Machine-learning estimates, not calculations

ML-r2SCAN+rVV10 gives a film of Sr₃SnO(110) (Pm3̄m) on ZrSi₂(001) (Cmcm) a work of separation of 1 J/m².

ML-r2SCAN+rVV10 gives F-43m CdS(110) on P4/nmm LaSF(101) a work of separation of 0.6 J/m².